Properties predicted by machine learning (not calculations):

crystal & symmetry & case & functional & remark & result \\
\hline
trigonal SiTe2(0001) on top of trigonal CaMg2As2(0001) & - & - & ML-r2SCAN+rVV10 & this method failed a lab check & interface separation energy 0.54 J/m2 \\
Ni3Ag on top of a-ZrO2 & - & - & ML-r2SCAN & a learned potential made the glass & unrelaxed work of adhesion 1.07 J/m2 \\
InAs/In0.375Al0.1875Ga0.4375Sb on InP(001) & - & - & ML-HSE06 + spin-orbit coupling & this method failed a lab check & VBO (first layer − the second layer) -0.77 eV \\
triclinic Sn8GeSe15O40 & #1 & - & ML-HSE06+D3 & - & predicted band-gap energy 3.27 eV \\
tetragonal ordered Si0.3Sn0.2Ge0.5 & #90 & - & ML-GW (G0W0@r2SCAN) & - & predicted band-gap energy 0.94 eV \\
Co3Cu on top of a-HfO2 & - & - & ML-r2SCAN & a learned potential made the glass & unrelaxed work of adhesion 1.68 J/m2 \\
tetragonal Hg2CdMgS4 & #121 & - & ML-r2SCAN & - & K0 59 GPa \\
Co4NiPt4 & C2/m & (310) surface & an ML model of the study of adsorption in HSE06+D4 (starting from r2SCAN's structures) & - & E_ads(H) from HSE06+D4 -0.70 eV \\